Machine-learning estimates, not calculations

ML-predicted r2SCAN+rVV10 gives I4/mcm Pt3Ge(101)/C2/m NbTe2(10-1) a work of separation (WoS) of 1.2 J/m².
ML-predicted r2SCAN+rVV10 gives Pm-3m TiTc(100) on R-3m Sb2Te2Se(0001) (remark: this method failed a lab check: work of separation) a work of separation (WoS) of 2 J/m².
ML-predicted r2SCAN+rVV10 gives Fm-3m Pt(110) on I-42m Ag2BaGeS4(100) (remark: this method failed a lab check: work of separation) a work of separation (WoS) of 1.7 J/m².
ML-predicted r2SCAN+rVV10 predicts that P42/mmc PtS(100)/I-42d ZnGeP2(101) has a work of separation (WoS) of 1.5 J/m².
ML-predicted r2SCAN+rVV10 predicts that Pnma TiSi(210)/Pbcn Mo2C(010) has a work of separation (WoS) of 4 J/m².
ML-predicted r2SCAN+rVV10 predicts that the interface between Pt(111) and Al-terminated Ti3AlC2(0001) (remark: this method has passed no lab check, and failed one on pairs that react) has an interfacial cleavage energy of 4.9 J/m².
ML-predicted r2SCAN+rVV10 gives Bi(0001) on TiSi-ended Ti5Si3(0001) (Mn5Si3 structure) (remark: this method has passed no lab check, and failed one on pairs that react) an interfacial cleavage energy of 1.2 J/m².
ML-predicted r2SCAN+rVV10 predicts that I41/amd TiO2(112)/P-4m2 InGaP2(112) [zincblende (110)] has a work of separation (WoS) of 0.4 J/m².